* Al3GaP4 in P-43m, P on Ga's site: ML-r²SCAN with HSE06 band edges (remark: further charges may be stable) E(+/0) - E_VBM 1.52 eV
* monoclinic Al5Ga4Sb9 in C2, C_Ga: ML-r²SCAN+rVV10 with HSE06 band edges (remark: further charges may be stable) E(+/0) - E_VBM 0.55 eV
* orthorhombic aluminum chromate in Pbcn, V_O: ML-DD-RSH-CAM (remark: further charges may be stable) E(+/0) - E_VBM 4.86 eV
* tetragonal copper aluminium diselenide in I-42d, Pm_Cu: ML-DFT-HSE06 (remark: further charges may be stable; 4f levels left out) E(+/0) - E_VBM 1.65 eV
* In3GaO6 in Ia-3, Sn on In's site: ML-DD-RSH-CAM (remark: further charges may be stable) E(+/0) - E_VBM 3.83 eV
* monoclinic Nb7LaO12 in P21/c, H_i: ML-r²SCAN with HSE06 band edges (remark: further charges may be stable) E(+/0) - E_VBM 1.15 eV
* hexagonal GaNiNd3S7 in P63, N_S: ML-r²SCAN with HSE06 band edges (remark: further charges may be stable; 4f levels left out) E(+/0) - E_VBM 0.47 eV
* cubic lanthana in Ia-3, V_O: ML-DD-RSH-CAM (remark: further charges may be stable) E(+/0) - E_VBM 5.11 eV
* orthorhombic Ti3Ba4O10 in Fmm2, Ho_Ba: ML-DFT-HSE06 (remark: further charges may be stable; 4f levels left out) E(+/0) - E_VBM 3.67 eV
* rhombohedral octalithium plumbate in R-3, Bi_Pb: ML-DFT-HSE06 (remark: further charges may be stable) E(+/0) - E_VBM 1.82 eV
* monoclinic ZnCu2GeTe3S in Cm, Mn_Zn: ML-DFT-HSE06 (remark: further charges may be stable) E(+/0) - E_VBM 0.01 eV
* orthorhombic Lu2CaO4 in Pnma, Ca_i: ML-r²SCAN with HSE06 band edges (remark: further charges may be stable) E(+/0) - E_VBM 5.04 eV